Neural-network predictions for materials that may not exist (not simulated directly).

| Crystal | Symmetry | Case | Method | Remark | Result |
|---|---|---|---|---|---|
| monoclinic BiVO4(110)/orthorhombic Na2PtO2(011) stack | - | - | ML-r2SCAN+rVV10 with HSE06 band edges | - | VBO (BiVO4 − Na2PtO2) -1.81 eV |
| CuZn(110) on Sb2O3(100) (valentinite structure) | - | - | ML-r2SCAN+rVV10 with HSE06 band edges | - | Φ_Bn 1.25 eV |
| CdSe/Mg0.9375Zn0.0625Te heterostructure (substrate: CdTe(001)) | - | - | ML-HSE06 + SOC | this method failed a lab check | VBO (CdSe − Zn0.0625Mg0.9375Te) 0.11 eV |
| PoI2 | P42/mnm | - | ML-DFT-HSE06 | - | estimated band gap E_g 1.35 eV |
| Co3Ca2Ge5 | Ibam | (101)-oriented surface | ML-RPBE | - | RPBE adsorption energy of C 2.61 eV |
| Ti(11-20)/arsenene monolayer contact | - | - | ML-r2SCAN+rVV10 | - | work of separation without relaxation 6.25 J/m^2 |
| 2L-MnSb2F12 | - | - | ML-r2SCAN+rVV10 | this method failed a lab check | work of adhesion 0.279 J/m^2 |
| Tc2CdMgCa4O11 | P21/c | - | ML-DFT-r2SCAN | - | estimated band gap E_g 0.10 eV |